Task: estimate the ML-r²SCAN with HSE06's shift result for amorphous W-Y-Al-O (cation ratio W:Y:Al = 48:34:18) (remark: a learned potential made the glass; this method failed a lab check).
Answer: estimated Tauc gap energy ET 4.4 eV

Task: estimate the ML-r2SCAN result for cubic Au3ScS4 (space group P-43m).
Answer: electron-phonon resistivity at 300 K 125 micro-ohm cm

Q: What does ML-r2SCAN give for cubic IrAg2 (space group Fd-3m) (remark: without LO-TO splitting)?
A: The highest optical phonon frequency at Γ is 216 cm^-1.

Task: estimate the ML-HSE06 with spin–orbit coupling result for the GaP0.25Sb0.75/GaAs0.5625P0.4375 heterojunction on InP(001) (remark: this method failed a lab check).
Answer: valence-band edge of GaP0.25Sb0.75 above that of GaAs0.5625P0.4375 0.5 eV